a-As0.34Te0.19Se0.47 was studied in an ML model of a learned potential, where its mass density (ρ) equals 4.6 g/cc.

Within ML-DFT (r2SCAN), a (10-1) slab of Ca2CoSi2 (calcium cobalt silicide) [No. 12] is found to have a nitrogen adsorption energy calculated with the r²SCAN functional of -1.1 eV.

Within ML-HSE06 on a learned potential's paths, V_Ag migration in AgCd2GaSe4 (silver cadmium gallium selenide) [No. 121] (ion charge: 1, path: the easiest) is found to have a barrier height for migration of 1.2 eV.

The (113) surface of SrSbO2I [Cmcm] (from the bulk band edges) was studied in ML-DFT (r2SCAN), where its E_vac − E_VBM equals 5.4 eV.

a Tl(0001) coating on trigonal boria-type B2O3(01−11) was studied in ML-r2SCAN+rVV10 (remark: this method failed a lab check), where its ideal work of separation (W_sep) equals 0.2 J/m².

Ni2BNbO6 [No. 87] was studied in ML-hybrid DFT (HSE06), where its predicted band gap equals 4.0 eV.

Within ML-DFT (r2SCAN), crystalline Ta3Ru on amorphous HfO2 with 2 O/nm² between them (remark: a learned potential made the glass) is found to have an unrelaxed interfacial separation energy per unit area of 3.3 J/m².

Within ML-hybrid DFT (HSE06), the Cl_O defect in Sr2V2O7 (strontium vanadium oxide) [No. 12] (remark: further charges may be stable) is found to have an E(+/0) - E_VBM of 3.1 eV.

Within ML-r2SCAN+rVV10, bilayer MgPTe3 (remark: this method failed a lab check) is found to have an interfacial work of separation of 0.25 J/m².

Within ML-DFT (r2SCAN), RbBaPt2 [Fm-3m] is found to have a free-carrier plasma frequency of 4.0 eV.

Within ML-r2SCAN+rVV10 with HSE06 band edges, hexagonal Co(0001) on an antifluorite K2S(111) substrate (remark: this method failed a lab check) is found to have a φBn of 2.3 eV.

Within ML-r2SCAN+rVV10, tetragonal Zr2Ni(101)/Ca2PdO4(101) (Pbam) (remark: this method failed a lab check) is found to have a separation work of 6.0 J/m².